Surrogate-model predictions

Sr₂Nb₅O₉(001) (P4/mmm) covered by Zr₅Al₃C(101̄0) (P6₃/mcm) | ML-estimated r2SCAN+rVV10 | work of separation: 1.74 J m-2
HfB₂(101̄1) (P6/mmm) covered by CuAl(112̄) (C2/m) | ML-estimated r2SCAN+rVV10 | work of separation: 3.27 J m-2
Fm-3m CoSi2(111) on Fm-3m BaF2(111) | ML-estimated r2SCAN+rVV10 (remark: this method failed a lab check: work of separation) | work of separation: 0.66 J m-2
HfSe₂(0001) (P3̄m1) covered by V(100) (Im3̄m) | ML-estimated r2SCAN+rVV10 (remark: this method failed a lab check: work of separation) | work of separation: 1.44 J m-2